Estimated by a model fitted to DFT

Q: What does ML-predicted r2SCAN+rVV10 give for an Ag2O (110)/K2PdCl4 (001) junction?
A: The work of separation is 0.84 J/m².

Q: What does ML-predicted r2SCAN+rVV10 give for a Hf3Ge (110)/CeO2 (110) junction (remark: this method failed a lab check: work of separation)?
A: The work of separation is 3.46 J/m².